{"formula": "Nb3S4", "sg": "P6_3/m, hexagonal", "xc": "ML-r2SCAN", "C11 [GPa]": 138}
{"formula": "Hf4Al4CrGa5Bi2", "sg": "P2_12_12_1, orthorhombic", "xc": "ML-r2SCAN", "C11 [GPa]": 177}
{"formula": "Sr(VF6)F", "sg": "Imma, orthorhombic", "xc": "ML-r2SCAN", "C11 [GPa]": 91}
{"formula": "Ba7MnAl8O7F33", "sg": "P2_1/c, monoclinic", "xc": "ML-r²SCAN+U", "C11 [GPa]": 120}
{"formula": "Sr2MgWO6", "sg": "Fm-3m", "xc": "ML-r2SCAN", "C11 [GPa]": 253}
{"formula": "Ag24IrPd9W5", "sg": "P4/mmm, tetragonal", "xc": "ML-r2SCAN", "C11 [GPa]": 211}
{"formula": "RaTi2Sb2", "sg": "I4/mmm, tetragonal", "xc": "ML-r2SCAN", "C11 [GPa]": 85}
{"formula": "Ag3VSe3S", "sg": "R3m, rhombohedral", "xc": "ML-r²SCAN+rVV10", "C11 [GPa]": 41}
{"formula": "Ti4Ni2Pd3", "sg": "R3m, rhombohedral", "xc": "ML-r2SCAN", "C11 [GPa]": 240}
{"formula": "CsLi6Mn2Br11", "sg": "P1, triclinic", "xc": "ML-r²SCAN+U", "C11 [GPa]": 33}
{"formula": "Sc4HfPd5", "sg": "P4/nmm, tetragonal", "xc": "ML-r2SCAN", "C11 [GPa]": 172}
{"formula": "BaRuCoGe2", "sg": "Pm", "xc": "ML-r2SCAN", "C11 [GPa]": 140}
{"formula": "AgNiRhSi2", "sg": "I-4m2", "xc": "ML-r2SCAN", "C11 [GPa]": 233}
{"formula": "Sr2CaAs2", "sg": "Cmc21", "xc": "ML-r²SCAN+rVV10 and r²SCAN", "C11 [GPa]": 78}
{"formula": "CuNiV4O12", "sg": "C2", "xc": "ML-r²SCAN+U", "C11 [GPa]": 126}
{"formula": "YNiRuS2", "sg": "I-4m2, tetragonal", "xc": "ML-r2SCAN", "C11 [GPa]": 201}
{"formula": "Sc4BiNi2Te", "sg": "P2/m, monoclinic", "xc": "ML-r²SCAN+rVV10", "C11 [GPa]": 133}
{"formula": "NdAu2In", "sg": "Fm-3m", "xc": "ML-r2SCAN", "C11 [GPa]": 117}
{"formula": "CaY2Ge3Se11", "sg": "P-1", "xc": "ML-r²SCAN+rVV10", "C11 [GPa]": 62}
{"formula": "VMn2NiAs2", "sg": "P-43m", "xc": "ML-r2SCAN", "C11 [GPa]": 160}
{"formula": "MgLaCo4B4", "sg": "P4/mmm", "xc": "ML-r2SCAN", "C11 [GPa]": 347}
{"formula": "CuC2Se2O6Cl6", "sg": "P-1", "xc": "ML-r²SCAN+rVV10", "C11 [GPa]": 22}
{"formula": "LaPt5Pd2", "sg": "Immm", "xc": "ML-r2SCAN", "C11 [GPa]": 252}
{"formula": "Ni3W7O20", "sg": "C2/m, monoclinic", "xc": "ML-r²SCAN+rVV10", "C11 [GPa]": 393}
{"formula": "Cs3Ca24Sn4Te9P8", "sg": "Pm, monoclinic", "xc": "ML-r²SCAN+rVV10", "C11 [GPa]": 66}
{"formula": "Ni2MnBiO6", "sg": "P1, triclinic", "xc": "ML-r²SCAN+U", "C11 [GPa]": 271}
{"formula": "Mg4BiSbO", "sg": "I4mm, tetragonal", "xc": "ML-r²SCAN+rVV10", "C11 [GPa]": 114}
{"formula": "Ba2Mg3Ge", "sg": "R-3m, rhombohedral", "xc": "ML-r2SCAN", "C11 [GPa]": 51}
{"formula": "Hf5Mg5Ir6Rh4", "sg": "Amm2, orthorhombic", "xc": "ML-r2SCAN", "C11 [GPa]": 273}
{"formula": "As6RhPtAu2", "sg": "R3, rhombohedral", "xc": "ML-r2SCAN", "C11 [GPa]": 197}
{"formula": "Ti2Pd2Au", "sg": "Cmcm, orthorhombic", "xc": "ML-r2SCAN", "C11 [GPa]": 227}
{"formula": "Ba4Ca2Mo3Se9", "sg": "P-1, triclinic", "xc": "ML-r²SCAN+rVV10 and r²SCAN", "C11 [GPa]": 84}